{"formula": "TiThN", "sg": "I4₁md", "xc": "ML-r²SCAN, quasi-harmonic to first order", "mean linear thermal expansion coefficient at 300 K from r2SCAN [ppm/K]": 6.0}
{"formula": "VBaRbSe₄", "sg": "Pmma", "xc": "ML-r²SCAN+rVV10", "effective mass of holes [m₀]": 0.97}
{"formula": "iridium containing dissolved calcium at 650 kelvin", "xc": "ML-DFT (r2SCAN)", "free energy of solute segregation to grain boundaries [eV]": -1.49}
{"formula": "Ga₇As₄₈Se₃₀S₁₅ glass", "xc": "ML-r²SCAN+D3", "remark": "a learned potential made the glass", "energy of formation per atom [eV atom⁻¹]": -0.09}
{"formula": "CdZrSr₆Na₃O₆", "sg": "F4̄3m", "xc": "ML-r²SCAN+rVV10", "formation enthalpy [eV atom⁻¹]": -2.09}
{"formula": "CuPd₃", "sg": "I4/mmm", "case": "Cu_Pd–Pd_Cu double antisite, charge: 0", "xc": "ML-DFT (r2SCAN)", "antisite pair formation energy (nearby sites) [eV]": 0.09}
{"formula": "Cs2Ta2BeO7", "sg": "R-3", "xc": "ML-DFT (r2SCAN)", "compression modulus [GPa]": 38.3}
{"formula": "largely disordered Tl/amorphous Al₂O₃ interface", "xc": "ML-DFT (r2SCAN)", "remark": "a learned potential made the glass", "W_sep (unrelaxed) [J/m^2]": 0.32}
{"formula": "CrAl₃O₆", "sg": "R3̄", "xc": "ML-DFT (r2SCAN)", "electron effective mass [m₀]": 9.3}
{"formula": "C₁₀H₈BI₂N₂", "sg": "P1̄", "xc": "ML-r²SCAN+rVV10", "electron effective mass [m₀]": 4.0}
{"formula": "GaZnDy", "sg": "P6̄m2", "case": "(101̄2) facet", "xc": "ML-DFT (r2SCAN)", "electron work function [eV]": 3.59}
{"formula": "Ni₃BaSe₄", "sg": "P2", "case": "(001) facet, from the bulk band edges", "xc": "ML-r²SCAN+rVV10", "ionization potential (IP) [eV]": 3.20}